At the ML-HSE06 with spin–orbit coupling level, In0.125Ga0.875As/Al0.375Ga0.625As on InP(110) (remark: this method failed a lab check) shows a CBM of the second layer relative to the first layer of 0.40 eV. According to ML-r2SCAN with HSE06 band edges, P(Ge) in tetragonal ordered Sn0.5Ge0.5O2 (I4_1/amd) (remark: further charges may be stable) has a donor level (+1/0) above E_v of 3.48 eV. According to ML-r2SCAN, orthorhombic Sr2Y6AlFe3Sn16 (140) (Amm2) has a work function φ of 3.91 eV. According to ML-r2SCAN, a platinum silicide/zinc telluride (001) Schottky contact has a specific interface energy γ_i of 0.83 J/m2. According to ML-r2SCAN+rVV10 with HSE06 band edges, V(S) in rhombohedral MgGeS2 (R-3m) (in the growth that favours it most) (remark: further charges may be stable) has a formation energy (E_F = E_g/2) of 1.88 eV. At the ML-r2SCAN+rVV10 level, Ge24Sb17Se59 glass (remark: a learned potential made the glass) shows a formation energy per atom of -0.17 eV atom⁻¹. At the ML model of a dielectric-dependent hybrid with spin–orbit coupling level, β-Ga2O3/β-Al1.25In0.5Ga0.25O3 on β-Al0.75In0.5Ga0.75O3(−201) (remark: this method failed a lab check) shows a VBM of the first layer relative to the second layer of 0.02 eV. According to ML-r2SCAN+rVV10, monoclinic Tl2BiP2S7 (C2/c) (temperature: 300) has a Tr(κ_L)/3 of the isotopically pure material at 300 K (BTE, r2SCAN functional) of 0.42 W/(m·K). At the ML-r2SCAN+rVV10 level, the (100) surface of RbGaTe2 (I-42d) shows an IP of 5.13 eV. At the ML-r2SCAN+rVV10 level, monoclinic Cs2Ga2TeS3 (100) (Cm) shows an IP of 4.40 eV. According to ML-r2SCAN, orthorhombic CaPd4Pt2Rh2 (Imm2) has a bare plasma frequency ω_pl of 4.02 eV. According to ML-r2SCAN, triclinic Mg4Hf5SeO16 (01-2) (P1) has a specific surface energy of 1.15 J/m2. According to ML-r2SCAN, orthorhombic FeRhSi (213) (Pnma) has a work function φ of 4.66 eV. According to ML-r2SCAN0, Ca3V2O8 (Cmce) has a high-frequency dielectric constant of 3.18. At the ML-r2SCAN+rVV10 level, amorphous As18Sb28Ge17Te37 (remark: a learned potential made the glass) shows a formation energy per atom of 0.07 eV atom⁻¹. According to ML-r2SCAN with HSE06 band edges, a V3Ir/InGaP2(001) Schottky contact (remark: this method failed a lab check) has an n-type SBH of 0.81 eV.